Machine-learning estimates for possibly hypothetical materials (not simulated directly).

ML-DFT (r2SCAN) run on Ba2Ti7O16 (R-3) finished: static εr = 78
ML-r²SCAN+rVV10 run on RbLi2ScBr6 (R3, no. 146) finished: effective mass of electrons = 16.2 mₑ
ML-DFT (r2SCAN) run on BaRhRuO6 (P312) (remark: without LO-TO splitting) finished: highest optical phonon frequency at Γ = 662 cm⁻¹
ML-r²SCAN and r²SCAN+rVV10 run on ordered Ba0.75Ca0.25S (Cmmm, no. 65) finished: static εr = 14.2
ML-r²SCAN+rVV10 with HSE06 band edges run on P-3m1 Sb2Te(0001) on C2/c SrGa4O7(100) (remark: this method failed a lab check) finished: n-type barrier height = 1.55 eV
ML-DFT (r2SCAN) run on (110)-oriented Y2Sc3Ge4 surface (P4_12_12, no. 92) finished: surface energy = 1.34 J m⁻²
ML-DFT (r2SCAN) run on Dion–Jacobson CsBa2Ta3O10 finished: compression modulus = 94 GPa
ML-r²SCAN+U run on Ag2LaF5 (C2/c), La and Ag on each other's sites, charge: 0 finished: site-exchange energy for two neighboring atoms = 1.07 eV
ML-DFT (r2SCAN) run on amorphous SiO2/HfO2 with an oxide layer of 50% Dy and 50% Po (remark: a learned potential made the glass; this method failed a lab check; the HfO2 is largely crystalline) finished: gate threshold voltage shift = -0.721 V
ML-DFT (r2SCAN) run on MoCu3Ni4 (P4/mmm) finished: shear modulus = 79 GPa
ML-DFT (r2SCAN) run on film of Sc5Si3 on Si(100), with segregated Ti finished: interfacial energy per unit area (γ_int) = 0.60 J m⁻²
ML-r²SCAN with HSE06 band edges run on K3NbTe4 (Pnma, no. 62), Te_{K} defect, under the most favorable growth conditions for the defect (remark: further charges may be stable) finished: energy of defect formation with the Fermi level at the gap centre = 1.13 eV
ML-TASK run on Na6SrSn2O6 (R-3, no. 148) finished: estimated E_gap = 3.40 eV
ML-DFT (r2SCAN) run on (112)-oriented AlMo4Cd2Si surface (I4/mcm, no. 140) finished: surface energy = 1.79 J m⁻²
ML-r²SCAN with HSE06 band edges run on BaInGaF6 (P3m1, no. 156), Zn_{Ga} defect, under the most favorable growth conditions for the defect (remark: further charges may be stable) finished: energy of defect formation with the Fermi level at the gap centre = -0.18 eV
ML-hybrid DFT (HSE06) run on (201)-oriented Zn4V2O9 surface (P2_1, no. 4), from the bulk band edges finished: valence band maximum below the vacuum level = 8.05 eV
an ML model of a dielectric-dependent hybrid with spin–orbit coupling run on β-Al1.25Ga0.75O3/β-Ga2O3 heterojunction (substrate: β-In0.25Ga1.75O3(001)) (remark: this method failed a lab check) finished: CBM of the second layer relative to the first layer = -1.07 eV
ML-r²SCAN+rVV10 run on (0001)-oriented KY3O5 surface (P-6m2, no. 187) finished: valence band maximum below the vacuum level = 2.23 eV
an ML model of the study of adsorption in HSE06 (starting from r²SCAN's structures) run on HfNb3C2As2 (P3m1), (10-10) surface finished: DFT-HSE06 adsorption energy of atomic hydrogen = -0.49 eV
ML-r²SCAN+rVV10 run on C13H14Cl2Se2Zn (P2_1/m, no. 11) finished: mh* = 4.6 mₑ
ML-r²SCAN+U run on MnTiPtO6 (P4_2nm, no. 102) finished: effective mass of electrons = 0.94 mₑ
ML-DFT (r2SCAN) run on MgSi5C5 (P3m1, no. 156), Si–Mg exchange defect, charge: 0 finished: site-exchange energy for two neighboring atoms = 2.43 eV
ML-DFT (r2SCAN) run on ZnAl4SiAs6 (I-42d), (110) surface finished: surface energy = 0.82 J m⁻²
ML-r²SCAN+rVV10 run on Pd4S(001)/BaSiF6(10-10) (remark: this method failed a lab check) finished: work of separation (WoS) = 0.46 J m⁻²